Estimated by a model fitted to DFT

When a Sr₂PdO₃(001)/HgCdO₂(111̄) junction is calculated with ML-predicted r²SCAN+rVV10, the separation work is 0.92 J/m².

When a TiRe(100)/Fe₂B(001) junction is calculated with ML-predicted r²SCAN+rVV10, the separation work is 5.06 J/m².

We ran ML-predicted r²SCAN+rVV10 on an orthorhombic BaTiO₃(010)/CaCd₂As₂(0001) junction and found that its separation work is 0.65 J/m².

We ran ML-predicted r²SCAN+rVV10 on a ZrRu(100)/bcc W(111) junction and found that its separation work is 5.5 J/m².